A fitted model's guesses (not first-principles results).

ML-r2SCAN run on Ba3Si2O7 in P2_1/c, at 300 K finished: κ_L = 1.15 W/(m·K)